Properties predicted by machine learning for materials that may not exist.

We ran ML-r2SCAN+D3 on non-crystalline As33Ga22Te45 (remark: a learned potential made the glass) and found that its formation energy per atom is -0.1 eV/atom. When non-crystalline Si0.66Ca0.24La0.1O0.802N0.605 is calculated with ML-r2SCAN+rVV10 (remark: a learned potential made the glass), the formation energy per atom is -2.3 eV/atom. When the (0001) surface plane of Ga2GeSe4 in R-3m, #166 is calculated with ML-r2SCAN+rVV10, the ionisation energy is 5.1 eV. When YSi4HO4 in Fm-3m is calculated with ML-HSE06 hybrid DFT, the estimated bandgap energy is 2.4 eV. When the (103) surface of MgVTe2 in I-42d is calculated with ML-RPBE, the ΔE_N (RPBE) is 0.1 eV. We ran ML-r2SCAN with HSE06 band edges on Mg2Cu on top of GaN(000-1) (remark: this method failed a lab check) and found that its electron barrier height is 0.7 eV. We ran ML-r2SCAN meta-GGA on O10Pa4Pu in R-3m, #166 and found that its Drude plasma frequency is 0.9 eV. When Nb on Ti's site in Hf3TiO8 in P-1 (in the growth that favours it most) is calculated with ML-r2SCAN with HSE06 band edges (remark: further charges may be stable), the formation energy for E_F in the middle of the band gap is -0.6 eV. When Hf3N4Sc in Pm-3m, #221 is calculated with ML-GGA-PBEsol, the ρ(300 K) is 10 micro-ohm cm. We ran ML-HSE06 on a learned potential's paths on migration of the La vacancy in La3NbO7 in Cmcm, #63 (ion charge: 3, path: the easiest) and found that its E_m is 1.7 eV. We ran ML-r2SCAN+rVV10 on 1L-GaSe supported on ZrTe2 and found that its unrelaxed work of adhesion is 0.2 J/m2. When a stack with a mixed oxide of scandium (75%) and strontium (25%) between amorphous SiO2 and amorphous HfO2 is calculated with ML-r2SCAN meta-GGA (remark: a learned potential made the glass; this method failed a lab check; the HfO2 is largely crystalline), the ΔVt is -0.45 V. We ran ML-r2SCAN+U+rVV10 on Br16Li4Mn3Pb2V in Cm, #8 and found that its estimated bandgap energy is 1.6 eV. When C substituting for O in tribarium silicate in I4/mcm, #140 is calculated with ML-HSE06 hybrid DFT (remark: further charges may be stable), the charge-state transition level (0/+1) referenced to the VBM is 1.4 eV. When monolayer SnS2 on Zn(0001) is calculated with ML-r2SCAN+rVV10 with HSE06 band edges (remark: this method failed a lab check), the electron barrier height is 0.2 eV. When the GaP0.375Sb0.625–Al0.3125Ga0.6875As heterointerface, coherently strained to (001)-oriented AlAs is calculated with ML-HSE06 with spin–orbit coupling (remark: this method failed a lab check), the valence band discontinuity ΔE_v (positive if higher in GaP0.375Sb0.625) is 0.8 eV. When ordered BiSn1.5Ge2.5 in Fm-3m, #225 is calculated with ML-r2SCAN meta-GGA, the ΔE_f is 0.1 eV/atom. We ran ML-r2SCAN+rVV10 on YSi(010) [Cmcm] deposited on TlBiS2(0001) [R-3m] (remark: this method failed a lab check) and found that its ideal work of separation is 1.2 J/m2. When Sn(100) on CaF2(110) (fluorite structure) is calculated with ML-r2SCAN+rVV10 with HSE06 band edges, the electron barrier height is 4.4 eV. When O vacancy in CaZnTeO5 in C2/c (in the growth that favours it most) is calculated with ML-r2SCAN with HSE06 band edges (remark: further charges may be stable), the formation energy for E_F in the middle of the band gap is 1.1 eV. When the (100) surface plane of Bi4MoO12Te in P21, #4 (from the bulk band edges) is calculated with ML-HSE06 hybrid DFT, the ionisation energy is 7.5 eV. We ran ML-r2SCAN+U on Ca3O11SeW2 in P-1, #2 and found that its bulk modulus B is 76 GPa. We ran ML-r2SCAN+rVV10 with HSE06 band edges on Pd(111) on LaOCl(001) and found that its electron barrier height is 2.2 eV. When Ba2GdPaO6 in Fm-3m is calculated with ML-r2SCAN meta-GGA, the effective hole mass is 1.3 mₑ. When CdSe(110) [F-43m] covered by Ba2BiSbO6(0001) [R-3] is calculated with ML-r2SCAN+rVV10 with HSE06 band edges, the valence band discontinuity ΔE_v (positive if higher in Ba2BiSbO6) is 0.2 eV. When Ag(001) on BaWO4(101) (scheelite structure) is calculated with ML-r2SCAN+rVV10 (remark: this method failed a lab check), the ideal work of separation is 0.4 J/m2. We ran ML-r2SCAN+rVV10 on NiB(010) [Cmcm] deposited on AlSb(110) [F-43m] (remark: this method failed a lab check) and found that its ideal work of separation is 1.4 J/m2. We ran ML-r2SCAN meta-GGA on the (100) surface plane of H5MgRb3 in I4/mcm, #140 (from the bulk band edges) and found that its ionisation energy is 3.4 eV. We ran ML-r2SCAN+D3 on non-crystalline As29Sb4Te34Se33 (remark: a learned potential made the glass) and found that its formation energy per atom is 0.0 eV/atom. When the InP–Al0.5625Ga0.4375N heterointerface, coherently strained to (10−10)-oriented Al0.3125Ga0.6875N is calculated with ML-HSE06 with spin–orbit coupling (remark: this method failed a lab check), the valence band discontinuity ΔE_v (positive if higher in InP) is 1.2 eV. When Na2InAlSn4 in I-42d is calculated with ML-r2SCAN meta-GGA, the estimated bandgap energy is 0.5 eV. When the (112) surface plane of HfNi2Si3 in I4/mmm, #139 is calculated with ML-r2SCAN meta-GGA, the surface energy is 2.0 J/m2.